Estimates for ideal, clean interfaces

| crystal | method | remark | result |
|---|---|---|---|
| RuAl(110) on MgO(110) (rock salt structure) | ML-predicted r2SCAN+rVV10 | this method failed a lab check: a work of adhesion's change between two substrates | interfacial cleavage energy 2.2 J/m² |
| Pnma YF3(101) on Fm-3m ThO2(111) | ML-predicted r2SCAN+rVV10 | - | work of separation (WoS) 1.07 J/m² |